Crystal; Symmetry; Theory; Bulk modulus [GPa]
Ag2PdCr2O6; C2/m; ML-r2SCAN+U; 110